Approximate values from a learned model.

Formula, Theory, Remark, Density [g/cm³]
a-Al₈Sb₆₆Se₂₆ (at.%), ML-r2SCAN+rVV10, a learned potential made the glass, 5.58